Estimates only: a machine-learned model predicted what each named method would give, and no value below is a calculation or measurement. Some random noise has been added.

Note on the F-on-O substitution and the As_O substitutional defect on neighbouring sites in rock-salt MgO (remark: all defects neutral): pairwise binding energy with estimated HSE06 is about 5.02 eV.
In estimated HSE06, the binding energy (separated minus paired, all defects neutral) associated with a complex of Fe at an interstitial site and the vanadium-on-Be substitution at nearest-neighbour separation in wurtzite BeO is 0.6 eV.
Estimated neutral binding energy (referenced to the two isolated neutral defects, positive if pairing is favoured) for the nearest-neighbour configuration of the Cr_Zn substitutional defect and Fe at a site normally held by Zn in wurtzite ZnO (estimated HSE06): 0.8 eV.
This section concerns interstitial Zn in the first coordination shell of the Al vacancy in LaAlO3 (R-3c) (remark: all defects neutral), whose defect-pair binding energy in estimated HSE06 is about 10.33 eV.
The neutral-state binding energy that estimated HSE06 assigns to C on the O sublattice paired with the Li-on-Ce substitution at nearest-neighbour distance in fluorite CeO2 is 2.9 eV.
We consider Cu2O with the Li interstitial sitting right next to an interstitial Co atom, for which the estimated HSE06 binding energy (cost of moving the two defects far apart, all species neutral) is 1.70 eV.
Method: estimated HSE06; property: defect binding energy (pair and separate parts all uncharged, positive means bound); structure: the first-neighbour pair formed by Mg occupying one W site and an added C atom on top of the layer in monolayer WS2; value: 1.2 eV.
If you need the defect-pair binding energy for the 1NN complex of substitutional Au on the Ca site with a single C atom replacing Ca in fluorite CaF2 (remark: all defects neutral), estimated HSE06 gives 5.5 eV.
Estimated HSE06 | Se on the O sublattice next to N substituting for O in ZnO | binding energy (energy released when two neutral defects form a neutral pair) | 0.2 eV
Evaluating the binding energy (drop in energy from two distant neutral defects to one neutral pair) for interstitial Mo and the Cu_Mo substitutional defect on neighbouring sites in bulk 2H-MoS2 with estimated HSE06 gives about 5.2 eV.
Note that the estimated HSE06 neutral-pair binding energy for the Si-on-O substitution as a nearest neighbour of an extra Au atom between lattice sites in β-Ga2O3 is about 0.9 eV.
Our estimated HSE06 estimate of the pair binding strength (energy by which the neutral pair lies below its separate neutral constituents) for the nearest-neighbour configuration of the C-on-O substitution and Ru at an interstitial site in quartz-type GeO2 is 5.4 eV.
The entry for the P-on-C substitution in the first coordination shell of a single Cu atom replacing Si in 4H-SiC records the estimated HSE06 association energy (energy released on pairing, with all species neutral) as 3.6 eV.
Note that the estimated HSE06 binding energy (separated minus paired, all defects neutral) for a pair of adjacent defects in bixbyite In2O3 comprising Pd at an interstitial site and a vacancy on the In sublattice is 7.5 eV.
The pair dissociation energy (energy needed to split the neutral pair into isolated neutral defects) that estimated HSE06 assigns to the nearest-neighbour pair of C substituting for Te and H at a site normally held by Te in zinc-blende ZnTe is 1.18 eV.
If estimated HSE06 is used for the nearest-neighbour configuration of the Cl_i defect and Au at a site normally held by N in orthorhombic Si2N2O, the resulting pair dissociation energy (energy needed to split the neutral pair into isolated neutral defects) is 2.7 eV.
This section concerns one Si atom in place of a host O atom next to an extra Na atom between lattice sites in Cu2O, whose neutral-pair binding energy in estimated HSE06 is 0.99 eV.
Evaluating the pair dissociation energy (energy needed to split the neutral pair into isolated neutral defects) for the nearest-neighbour configuration of Zr on the Zn sublattice and Ba occupying one Zn site in ZnS with estimated HSE06 gives 1.04 eV.
